Neural-network predictions for real and hypothetical materials (not simulated directly)

Compound & Space group & Case & Theory & Remark & (0/-1) charge transition level above the VBM [eV] \\
\hline
triclinic FO$_3$TaZn & P$\bar{1}$, no. 2 & titanium on the tantalum site (Ti$_{Ta}$) & ML-r2SCAN with HSE06 band edges & further charges may be stable & 1.33 \\
orthorhombic Ba$_2$In$_5$P$_5$ & Pnma, no. 62 & gold on the phosphorus site (Au$_{P}$) & ML-r2SCAN+rVV10 with HSE06 band edges & further charges may be stable & 0.28 \\
monoclinic CaO$_4$Zn$_3$ & Cm, no. 8 & fluorine on the oxygen site (F$_{O}$) & ML-HSE06 & further charges may be stable & 3.28 \\
hexagonal Mg$_2$O$_8$Ti$_3$ & P6$_3$mc, no. 186 & aluminum on the titanium site (Al$_{Ti}$) & ML-HSE06 & further charges may be stable & 1.09 \\
monoclinic Al$_3$N$_4$Sc & Cm, no. 8 & aluminum antisite on the nitrogen site (Al$_{N}$) & ML-DD-RSH-CAM & further charges may be stable & 4.11 \\
tetragonal Ba$_2$O$_8$Si$_2$Ti & P4bm, no. 100 & chlorine on the oxygen site (Cl$_{O}$) & ML-HSE06 & further charges may be stable & 5.39 \\
tetragonal cadmium diarsenide & I4$_1$22, no. 98 & indium on the arsenic site (In$_{As}$) & ML-r2SCAN+rVV10 with HSE06 band edges & further charges may be stable & 0.65 \\
BiCu2SbS4 & Pmc21 & Sb vacancy & ML-HSE06 & further charges may be stable & 0.22 \\
triclinic As$_2$B$_2$Ba$_3$O$_6$Sr$_3$ & P$\bar{1}$, no. 2 & actinium on the boron site (Ac$_{B}$) & ML-HSE06 & further charges may be stable & 2.04 \\
monoclinic As$_2$BaGa$_2$ & P2$_1$/c, no. 14 & germanium on the arsenic site (Ge$_{As}$) & ML-r2SCAN+rVV10 with HSE06 band edges & further charges may be stable & 0.25 \\
hexagonal AlLa$_3$S$_7$Zn & P6$_3$, no. 173 & arsenic on the sulfur site (As$_{S}$) & ML-DD-RSH-CAM & further charges may be stable & 1.40 \\
orthorhombic CaGeMg & Pnma, no. 62 & antimony on the germanium site (Sb$_{Ge}$) & ML-HSE06 & further charges may be stable & 0.49 \\
NH4PbCl3 & Pnma & N vacancy & ML-DD-RSH-CAM & further charges may be stable & 2.80 \\
orthorhombic CO$_4$Tm$_4$ & Cmc2$_1$, no. 36 & carbon self-interstitial (C$_{i}$) & ML-r2SCAN with HSE06 band edges & further charges may be stable; 4f levels left out & 1.69 \\
tetragonal Ag$_8$S$_{16}$Sc$_7$Tl & I$\bar{4}$2d, no. 122 & lead on the scandium site (Pb$_{Sc}$) & ML-DD-RSH-CAM & further charges may be stable & 0.70 \\
tetragonal AtLa$_3$O$_4$ & P4/mmm, no. 123 & magnesium on the lanthanum site (Mg$_{La}$) & ML-HSE06 & further charges may be stable & 0.36 \\
tetragonal BaCuFSe & P4/nmm, no. 129 & promethium on the copper site (Pm$_{Cu}$) & ML-r2SCAN with HSE06 band edges & further charges may be stable; 4f levels left out & 2.15 \\
Ca3Zn3Te2O12 & Ia-3d & N on O's site & ML-DD-RSH-CAM & further charges may be stable & 4.10 \\
tetragonal stannic oxide & P4$_2$/mnm, no. 136 & calcium on the tin site (Ca$_{Sn}$) & ML-r2SCAN & further charges may be stable & 0.66 \\
tetragonal barium hexafluoronickelate(IV) & I$\bar{4}$m2, no. 119 & nickel vacancy (V$_{Ni}$) & ML-r2SCAN with HSE06 band edges & further charges may be stable & 2.49 \\
orthorhombic Ga$_4$La$_8$O$_{23}$Sn$_2$V$_2$ & Pmn2$_1$, no. 31 & nitrogen on the oxygen site (N$_{O}$) & ML-HSE06 & further charges may be stable & 0.57 \\
CaAu2O4 & I41/a & Cl on O's site & ML-DD-RSH-CAM & further charges may be stable & 3.52 \\
Cu2HgGeS4 & Pmn21 & N on S's site & ML-r2SCAN with HSE06 band edges & further charges may be stable & 0.26 \\
monoclinic Cd$_2$Te$_3$Zn & Cc, no. 9 & copper on the zinc site (Cu$_{Zn}$) & ML-HSE06 & further charges may be stable & 0.25 \\